## LaYRhPd [F-43m], Rh diffusion via vacancies, path: the easiest
ML-r²SCAN on a learned potential's paths results
migration barrier: 1.13 eV